Approximate values: calculated results with some random noise added.

Estimated energy barrier for three-dimensional migration for Au_i diffusion in garnet Y3Al5O12 (q=+1) (approximate r²SCAN): 0.85 eV.
The electron barrier height obtained with approximate r²SCAN with HSE06 band edges for tungsten disilicide on top of silicon(001) (remark: this method failed its lab check) is 1.09 eV.
The electron injection barrier shift for a-Ni0.50Si0.50/Si (contact sample 4, dopant: In_Si, plane 3, site 2, NN: 4 Si), according to approximate r²SCAN (VASP, relaxed, spin orbit: False), is 0.21 eV.
The Eb (positive if bound) for (Al_Si-Au_Si)⁺ formed from Al_Si⁻ + Au_Si⁺ + h⁺ obtained with approximate HSE for the aluminum–gold complex (AlSi–AuSi) in Si-I is 1.6 eV.
The predicted Eb (positive if bound) for neutral defects for N on O's site next to a vacancy of Ga in InGaZnO4 (P2/m, an ordered alloy) (remark: the host may rearrange around N_O–v_Ga(0); the host may rearrange around v_Ga(0); v_Ga can rearrange into a lower defect), using approximate HSE, is 3.71 eV.
With approximate HSE, the acceptor level (0/−) above Ev for Sn on Hf's site next to Y on Hf's site in monoclinic HfO2 (P21/c) is about 0.76 eV.
The dopant energy in bulk In0.25Ga0.75As relative to bulk GaAs obtained with approximate HSE for substitutional Se on the As site at the In0.25Ga0.75As/GaAs(001) interface (1.56·10¹⁴ at./cm²) is about -0.21 eV.
Within the approximate r²SCAN approximation, the energy barrier for three-dimensional migration for vacancy-mediated rhenium diffusion on the gold sublattice in fcc Au takes the value 0.79 eV.
The short answer is that the approximate HSE Eb (positive if bound) for Fermi level in the middle of the gap for the magnesium–vacancy complex (MgIn–VIn) in zinc-blende InP (F-43m) (remark: Mg_In–v_In(0) can rearrange into a lower defect; the host may rearrange around Mg_In–v_In(0); Mg_In–v_In can rearrange into a lower defect; v_In can rearrange into a lower defect) is about 1.33 eV.
System: a vacancy of Ge next to interstitial F in diamond-cubic Ge (Fd-3m); functional: approximate HSE; Eb (positive if bound) for neutral defects: 1.1 eV.
According to approximate HSE, the metastable donor level (+/0) below Ec for the arsenic–fluorine complex (As_N–F_i) in wurtzite GaN (remark: the host may rearrange around As_N–F_i(+1); As_N–F_i can rearrange into a lower defect) equals 1.85 eV.
For the interface of Si1−xGex (x = 0.6875) with Si1−xGex (x = 0.5), strained to Si0.5Ge0.5 (001), approximate HSE06 + spin-orbit coupling gives the ΔEv (Si0.3125Ge0.6875 relative to Si0.5Ge0.5) as about 0.16 eV.
The approximate r²SCAN+rVV10 with HSE06 band edges data give the ΔEv (HgCdTe2 relative to Zn3P2) for P-4m2 HgCdTe2(100) [zincblende (110)] on P42/nmc Zn3P2(100) as -0.2 eV.
Approximate r²SCAN+rVV10 with HSE06 band edges puts the ΔEv (MoSe2 relative to Mg(OH)2) for the magnesium hydroxide/molybdenum diselenide vdW heterojunction (remark: this method failed a lab check: barrier for holes) at 0.0 eV.
Question: For In0.375Al0.625As0.5625Sb0.4375/In0.75Ga0.25As on InAs0.5625P0.4375(001), what is the ΔEv (In0.375Al0.625As0.5625Sb0.4375 relative to In0.75Ga0.25As) in approximate HSE06 + spin-orbit coupling? Answer: about 0.06 eV.
We consider Si-site B at the junction of amorphous Ti0.50Si0.50 with Si (sample no. 16, layer 1, site no. 2, local environment: 2 Ti, 3 Si), for which the approximate HSE06 + spin-orbit coupling segregation energy relative to the bulk is about -0.71 eV.
In this work, the E(solute at interface) − E(solute in bulk GaAs) for F_i at the Al0.5Ga0.5As/GaAs(001) heterointerface (0.78·10¹⁴ at./cm²) at the approximate r²SCAN level is -0.81 eV.
Applied to substitutional S on the As site at the Al0.25Ga0.75As/GaAs(001) interface (1.56·10¹⁴ at./cm²), approximate r²SCAN gives the total energy with the impurity replacing As in the fourth atomic layer of GaAs minus that with it at the main interface site as 0.10 eV.
